Estimates for ideal, clean interfaces

With ML-r²SCAN+rVV10, we obtain for CaMg$_{2}$Sb$_{2}$(0001) on a BaSiO$_{3}$(001) substrate a work of separation of 0.83 J/m².
With ML-r²SCAN+rVV10, we obtain for Im-3m K(110) on Fm-3m PtIn2(111) a work of separation of 0.92 J/m².
With ML-r²SCAN+rVV10, we obtain for YAg(110) on an AlAsO$_{4}$(01$\bar{1}$2) substrate (remark: this method failed a lab check: work of separation) a work of separation of 2.72 J/m².
Calculations on RhSi(110) on a Ni$_{3}$C(10$\bar{1}$4) substrate with ML-r²SCAN+rVV10 yield a work of separation of 4.47 J/m².